Machine-learning estimates, not calculations

compound  space group  case  method  remark  result
HfSiO4 (hafnium silicate)  I4_1/amd  iodine–vacancy pair moving on the oxygen sublattice, zircon-type, singly positive  ML-estimated r2SCAN  -  migration barrier 4.35 eV
monoclinic hafnium oxide  -  tellurium–yttrium complex (Te_O–Y_Hf)  surrogate HSE06  -  association energy (energy released on pairing) for Te_O⁺⁸ + Y_Hf⁻¹ -> (Te_O-Y_Hf)⁺⁷ 2.02 eV
tetragonal tin monoxide  -  bromine–cadmium complex (Br_O–Cd_Sn)  ML-estimated HSE06  shallow levels aren't counted  transition level (+1/−1) above E_v 0.17 eV
diamond (carbon)  -  indium–beryllium complex (In_C–Be_i)  ML-predicted HSE06  -  association energy (energy released on pairing) for In_C⁰ + Be_i⁺¹ -> (In_C-Be_i)⁺¹ 1.49 eV